Estimated by a model fitted to DFT

- LuPd(111) on BaNbO3(111): estimated r2SCAN+rVV10 work of separation per unit area 2.67 J/m^2
- P-3m1 Pd3P2S8(0001) on P63/mmc GaS(0001): estimated r2SCAN+rVV10 work of separation per unit area 0.12 J/m^2
- La2BiO2(103) on silicon(110): estimated r2SCAN+rVV10 (remark: this method failed a lab check: work of separation) work of separation per unit area 1.66 J/m^2
- SrSi6N8(110) on nickel phosphorus trisulfide (001): estimated r2SCAN+rVV10 work of separation per unit area 0.36 J/m^2
- V8N(110) on orthorhombic perovskite barium titanate (010): estimated r2SCAN+rVV10 (remark: this method failed a lab check: work of separation) work of separation per unit area 2.44 J/m^2
- Ta3Al2C(100) on strontium polonide (100): estimated r2SCAN+rVV10 (remark: this method failed a lab check: work of separation) work of separation per unit area 1.5 J/m^2
- Ca(111) on Ti-ended Ti2GaC(0001) (211 MAX structure): estimated r2SCAN+rVV10 (remark: this method has passed no lab check, and failed one on pairs that react) interface separation energy 2.13 J/m^2
- Bi2Te2S(0001) on cubic copper(I) iodide (111)A: estimated r2SCAN+rVV10 work of separation per unit area 0.38 J/m^2